{"compound": "a-BAlON (36.8 at.% B, 9.8 at.% Al, 20.3 at.% O and 33.1 at.% N)", "method": "ML-r2SCAN+rVV10", "remark": "a learned potential made the glass", "mean coordination of the cations": 3.4}
{"compound": "amorphous tin zirconium indium oxide (Zr/(Sn+Zr+In) = 0.18, In/(Sn+Zr+In) = 0.1)", "method": "ML-r2SCAN+rVV10", "remark": "a learned potential made the glass", "mean coordination of the cations": 6.0}
{"compound": "amorphous tin indium zirconium oxide (In/(Sn+In+Zr) = 0.24, Zr/(Sn+In+Zr) = 0.24)", "method": "ML-r2SCAN+rVV10", "remark": "a learned potential made the glass", "mean coordination of the cations": 6.0}
{"compound": "amorphous Nb72Ti28 oxide", "method": "ML-r2SCAN+rVV10", "remark": "a learned potential made the glass", "mean coordination of the cations": 5.6}
{"compound": "amorphous Al68Ti32 oxide", "method": "ML-r2SCAN+rVV10", "remark": "a learned potential made the glass", "mean coordination of the cations": 5.0}
{"compound": "amorphous Si33Ti27La23Ge17 oxide", "method": "ML-r2SCAN+rVV10", "remark": "a learned potential made the glass", "mean coordination of the cations": 5.2}
{"compound": "amorphous Si57P30B13 oxide", "method": "ML-r2SCAN+rVV10", "remark": "a learned potential made the glass", "mean coordination of the cations": 3.9}
{"compound": "amorphous tellurium yttrium oxide (Y/(Te+Y) = 0.27)", "method": "ML-r2SCAN+rVV10", "remark": "a learned potential made the glass", "mean coordination of the cations": 4.7}
{"compound": "amorphous tungsten lead bismuth oxide (Pb/(W+Pb+Bi) = 0.28, Bi/(W+Pb+Bi) = 0.27)", "method": "ML-r2SCAN+rVV10", "remark": "a learned potential made the glass", "mean coordination of the cations": 5.5}
{"compound": "a-HfAlON (22.7 at.% Hf, 16.4 at.% Al, 42.6 at.% O and 18.3 at.% N)", "method": "ML-r2SCAN+rVV10", "remark": "a learned potential made the glass", "mean coordination of the cations": 5.3}
{"compound": "amorphous aluminum lanthanum lutetium oxide (Al0.73La0.16Lu0.11O1.5)", "method": "ML-r2SCAN+rVV10", "remark": "a learned potential made the glass", "mean coordination of the cations": 5.0}
{"compound": "amorphous zirconium silicon barium oxide (Si/(Zr+Si+Ba) = 0.21, Ba/(Zr+Si+Ba) = 0.15)", "method": "ML-r2SCAN+rVV10", "remark": "a learned potential made the glass", "mean coordination of the cations": 6.1}
{"compound": "amorphous lanthanum zirconium hafnium aluminum oxide (Zr/(La+Zr+Hf+Al) = 0.38, Hf/(La+Zr+Hf+Al) = 0.12, Al/(La+Zr+Hf+Al) = 0.09)", "method": "ML-r2SCAN+rVV10", "remark": "a learned potential made the glass", "mean coordination of the cations": 6.4}
{"compound": "amorphous tin indium silicon zirconium oxide (In/(Sn+In+Si+Zr) = 0.32, Si/(Sn+In+Si+Zr) = 0.19, Zr/(Sn+In+Si+Zr) = 0.05)", "method": "ML-r2SCAN+rVV10", "remark": "a learned potential made the glass", "mean coordination of the cations": 5.5}
{"compound": "amorphous zinc titanium gallium oxide (Ti/(Zn+Ti+Ga) = 0.2, Ga/(Zn+Ti+Ga) = 0.07)", "method": "ML-r2SCAN+rVV10", "remark": "a learned potential made the glass", "mean coordination of the cations": 4.5}
{"compound": "amorphous silicon lanthanum bismuth oxide (La/(Si+La+Bi) = 0.34, Bi/(Si+La+Bi) = 0.25)", "method": "ML-r2SCAN+rVV10", "remark": "a learned potential made the glass", "mean coordination of the cations": 5.4}
{"compound": "amorphous Ge48Ti38Mo14 oxide", "method": "ML-r2SCAN+rVV10", "remark": "a learned potential made the glass", "mean coordination of the cations": 4.6}
{"compound": "amorphous silicon aluminum boron oxide (Al/(Si+Al+B) = 0.4, B/(Si+Al+B) = 0.15)", "method": "ML-r2SCAN+rVV10", "remark": "a learned potential made the glass", "mean coordination of the cations": 4.0}
{"compound": "amorphous Al64Ba36 oxynitride with 31% N", "method": "ML-r2SCAN+rVV10", "remark": "a learned potential made the glass", "mean coordination of the cations": 5.0}
{"compound": "amorphous Na37Si34Ti29 oxide", "method": "ML-r2SCAN+rVV10", "remark": "a learned potential made the glass", "mean coordination of the cations": 4.9}
{"compound": "amorphous aluminum potassium lanthanum oxide (Al0.76K0.17La0.07O1.33)", "method": "ML-r2SCAN+rVV10", "remark": "a learned potential made the glass", "mean coordination of the cations": 5.0}
{"compound": "amorphous silicon indium zinc oxide (In/(Si+In+Zn) = 0.33, Zn/(Si+In+Zn) = 0.12)", "method": "ML-r2SCAN+rVV10", "remark": "a learned potential made the glass", "mean coordination of the cations": 4.5}
{"compound": "amorphous magnesium indium zirconium oxide (In/(Mg+In+Zr) = 0.19, Zr/(Mg+In+Zr) = 0.17)", "method": "ML-r2SCAN+rVV10", "remark": "a learned potential made the glass", "mean coordination of the cations": 5.2}
{"compound": "amorphous hafnium strontium zirconium oxide (Sr/(Hf+Sr+Zr) = 0.21, Zr/(Hf+Sr+Zr) = 0.06)", "method": "ML-r2SCAN+rVV10", "remark": "a learned potential made the glass", "mean coordination of the cations": 6.4}
{"compound": "amorphous Al60Hf27Zr13 oxide", "method": "ML-r2SCAN+rVV10", "remark": "a learned potential made the glass", "mean coordination of the cations": 5.4}
{"compound": "amorphous tantalum hafnium aluminum oxide (Hf/(Ta+Hf+Al) = 0.32, Al/(Ta+Hf+Al) = 0.09)", "method": "ML-r2SCAN+rVV10", "remark": "a learned potential made the glass", "mean coordination of the cations": 5.8}
{"compound": "amorphous silicon boron barium phosphorus oxide (B/(Si+B+Ba+P) = 0.27, Ba/(Si+B+Ba+P) = 0.06, P/(Si+B+Ba+P) = 0.04)", "method": "ML-r2SCAN+rVV10", "remark": "a learned potential made the glass", "mean coordination of the cations": 3.9}
{"compound": "amorphous Hf58Al42 oxynitride with 23% N", "method": "ML-r2SCAN+rVV10", "remark": "a learned potential made the glass", "mean coordination of the cations": 5.4}
{"compound": "amorphous In55Sn26W19 oxide", "method": "ML-r2SCAN+rVV10", "remark": "a learned potential made the glass", "mean coordination of the cations": 5.7}
{"compound": "amorphous gallium magnesium zinc oxide (Mg/(Ga+Mg+Zn) = 0.21, Zn/(Ga+Mg+Zn) = 0.19)", "method": "ML-r2SCAN+rVV10", "remark": "a learned potential made the glass", "mean coordination of the cations": 4.5}
{"compound": "amorphous silicon boron magnesium oxide (B/(Si+B+Mg) = 0.3, Mg/(Si+B+Mg) = 0.13)", "method": "ML-r2SCAN+rVV10", "remark": "a learned potential made the glass", "mean coordination of the cations": 3.8}
{"compound": "a-Si-Te-O (cation ratio Si:Te = 79:21)", "method": "ML-r2SCAN+rVV10", "remark": "a learned potential made the glass", "mean coordination of the cations": 4.0}